Surrogate-model predictions

compound  functional  remark  work of separation [J/m²]
C2/m NbTe2(20-1) on P63/mmc NiSb(10-11)  ML-r2SCAN+rVV10  -  1.1
tetragonal Nb$_{4}$O$_{5}$(100)/cubic Ca(100)  ML-r2SCAN+rVV10  -  2.7
P-3m1 Ho2O2Se(0001) on R-3 ZnTiO3(0001)  ML-r2SCAN+rVV10  -  1.1
Fe2P-type Pd$_{2}$Si(11-21)/face-centered cubic Rh(111)  ML-r2SCAN+rVV10  -  4.2
tetragonal TaRu(101)/trigonal BaMg$_{2}$Sb$_{2}$(10-11)  ML-r2SCAN+rVV10  this method failed a lab check: work of separation  1.6
Cmcm YGe(010) on Ccce AuSn4(010)  ML-r2SCAN+rVV10  -  1.6
orthorhombic Ag2BaSnSe4(010) on tetragonal BaS3(100)  ML-r2SCAN+rVV10  -  0.5
TiAl3-type NbGa$_{3}$(001)/orthorhombic Sr$_{2}$Ta$_{2}$O$_{7}$(010)  ML-r2SCAN+rVV10  this method failed a lab check: work of separation  1
Pnma Ir2Si(001) on I4/mmm Ba2ZnN2(001)  ML-r2SCAN+rVV10  this method failed a lab check: work of separation  2.1
orthorhombic PdF$_{4}$(010)/cubic Ge(100)  ML-r2SCAN+rVV10  -  3.9
cubic ScPd$_{3}$(100)/monoclinic Gd$_{3}$BiO$_{3}$(100)  ML-r2SCAN+rVV10  this method failed a lab check: work of separation  2.2
matlockite-type BaHCl(001)/cubic PbF$_{2}$(111)  ML-r2SCAN+rVV10  -  0.4